Machine-learning estimates, not calculations

| Formula | Space group | Case | Method | Remark | Result |
|---|---|---|---|---|---|
| ordered Hf0.5Zr0.5O2 | No. 7 | potassium at an interstitial site next to titanium substituting for zirconium, long-range-ordered alloy | surrogate HSE06 | - | binding energy E_b ((Ti_Zr-K_i)^+ formed from Ti_Zr^0 + K_i^+, energy released on pairing) 0.34 eV |
| gallium monoarsenide (GaAs) | - | vanadium at an interstitial site next to calcium substituting for gallium | ML-predicted HSE06 | - | binding energy E_b ((Ca_Ga-vanadium_i)^0 formed from Ca_Ga^- + vanadium_i^+, energy released on pairing) 0.55 eV |
| indium monophosphide (InP) | - | N_i migration, q=-1 | ML-estimated HSE06 | - | migration barrier 1.67 eV |
| gallium mononitride (GaN) | - | gallium vacancy defect next to tantalum substituting for gallium | surrogate HSE06 | shallow levels aren't counted | E(2+/+) - E_VBM 0.34 eV |
| A-lanthanum(III) oxide | - | nickel at an interstitial site next to silicon substituting for lanthanum | ML-HSE06 | - | binding energy E_b ((Si_La-Ni_i)^4+ formed from Si_La^+ + Ni_i^3+, energy released on pairing) 0.64 eV |
| baddeleyite-type hafnium dioxide | - | vanadium at an interstitial site next to scandium substituting for hafnium | surrogate HSE06 | - | binding energy E_b ((Sc_Hf-vanadium_i)^0 formed from Sc_Hf^- + vanadium_i^+, energy released on pairing) 0.58 eV |
| beta-gallia | No. 12 | silicon substituting for oxygen next to lithium substituting for gallium | surrogate HSE06 | - | binding energy E_b ((Li_Ga-Si_O)^0 formed from Li_Ga^2- + Si_O^2+, energy released on pairing) 2.77 eV |
| m-zirconium oxide | - | zirconium vacancy defect next to calcium substituting for zirconium | estimated HSE06 | shallow levels aren't counted | E(2−/4−) - E_VBM 2.21 eV |
| GeO2 | P42/mnm | C migration by the interstitial mechanism, rutile, charge +2 | ML-estimated HSE06 | - | migration barrier 1.59 eV |
| aluminium nitride (AlN) | - | tantalum substituting for aluminum next to hafnium substituting for aluminum | ML-HSE06 | - | binding energy E_b (neutral defects, energy released on pairing) 1.28 eV |
| boron nitride (BN) | No. 216 | potassium at an interstitial site next to oxygen substituting for nitrogen | ML-HSE06 | - | binding energy E_b ((O_N-K_i)^0 formed from O_N^- + K_i^+, energy released on pairing) 1.9 eV |
| 3C-carborundum | No. 216 | manganese at an interstitial site next to germanium substituting for silicon | surrogate HSE06 | shallow levels aren't counted | E(+/0) - E_VBM 1.74 eV |
| 2H-WSe2 | P63/mmc | Ti on W's site next to Ti on W's site | surrogate HSE06 | shallow levels aren't counted | E_CBM - E(0/−) 1.35 eV |
| bixbyite In2O3 | Ia-3 | Cd on In's site next to S on O's site | estimated HSE06 | - | binding energy E_b (neutral defects, energy released on pairing) 1.3 eV |
| rutile titanium(IV) oxide | No. 136 | zinc substituting for titanium next to arsenic substituting for oxygen | ML-estimated HSE06 | - | binding energy E_b ((As_O-Zn_Ti)^5+ formed from As_O^7+ + Zn_Ti^2-, energy released on pairing) 1.74 eV |
| C | Fd-3m | Mn migration by the vacancy mechanism, diamond-cubic, on C's site, paired with a vacancy of C, charge -2 | ML-predicted r²SCAN | - | migration barrier 6.84 eV |
| bixbyite scandium(III) oxide | No. 206 | Cu_i migration, q=+1 | ML-predicted r²SCAN | - | migration barrier 0.71 eV |
| elemental silicon (Si) | - | gallium at a substitutional site next to aluminum at a substitutional site | ML-predicted HSE06 | - | binding energy E_b (Fermi energy at the conduction band edge, energy released on pairing) -0.67 eV |
| orthorhombic nickel monosilicide | No. 62 | diffusion of the B_Ni-v_Ni complex | ML-estimated r²SCAN | - | migration barrier 2.2 eV |
| corundum (aluminium oxide) | - | manganese at an interstitial site next to yttrium substituting for aluminum | ML-estimated HSE06 | - | binding energy E_b ((Y_Al-Mn_i)^- formed from Y_Al^0 + Mn_i^-, energy released on pairing) 0.59 eV |
| ordered zinc-blende Si0.5Ge0.5 | No. 216 | O_i migration, q=-2 | ML-estimated HSE06 | - | migration barrier 1.72 eV |
| cassiterite (tin(IV) oxide) | - | tantalum substituting for tin next to calcium substituting for tin | ML-estimated HSE06 | - | binding energy E_b ((Ca_Sn-Ta_Sn)^- formed from Ca_Sn^2- + Ta_Sn^+, energy released on pairing) 1.3 eV |
| zinc telluride (ZnTe) | - | lithium at an interstitial site next to tungsten substituting for zinc | ML-predicted HSE06 | - | binding energy E_b (Fermi energy at the valence band edge, energy released on pairing) -0.58 eV |
| zinc monoxide (ZnO) | - | beryllium at an interstitial site next to carbon substituting for oxygen | surrogate HSE06 | shallow levels aren't counted | E(2+/+) - E_VBM 0.57 eV |
| fluorite calcium difluoride | - | carbon substituting for fluorine next to aluminum substituting for calcium | ML-predicted HSE06 | shallow levels aren't counted | E(2+/+) - E_VBM 4.33 eV |
| cubic BAs | F-43m | Cd on B's site next to a vacancy of B | ML-estimated HSE06 | shallow levels aren't counted | E(+/0) - E_VBM 0.17 eV |
| zircon-type hafnium(IV) silicate | - | sodium substituting for silicon next to indium substituting for silicon | estimated HSE06 | shallow levels aren't counted | E_CBM - E(+/0) 6.42 eV |
| germanium (Ge) | - | fluorine at an interstitial site next to vanadium at a substitutional site | ML-predicted HSE06 | shallow levels aren't counted | E(0/2−) - E_VBM 0.74 eV |
| 2H-MoS2 | P63/mmc | Li on Mo's site next to interstitial H | surrogate HSE06 | shallow levels aren't counted | E(0/−) - E_VBM 0.31 eV |
| alpha-quartz silicon(IV) oxide | No. 154 | magnesium substituting for silicon next to silver substituting for silicon | estimated HSE06 | - | binding energy E_b (Fermi energy at the conduction band edge, energy released on pairing) -2.84 eV |
| β-trisilicon tetranitride | No. 176 | Pd_i migration, q=+2 | estimated r²SCAN | - | migration barrier 0.32 eV |
| Y2O3 | Ia-3 | Ar migration by the interstitial mechanism, bixbyite, charge 0 | ML-HSE06 | - | migration barrier 1.23 eV |